Estimates from a network trained on simulations for real and hypothetical materials (not calculations):

ML-DFT-r2SCAN run on B₃GaAs₄ in Pmn2₁, #31 finished: bulk modulus = 113 GPa
ML-DD-RSH-CAM run on AgInS2 in I-42d, interstitial H (remark: further charges may be stable) finished: transition level above valence band (+1/0) = 1.88 eV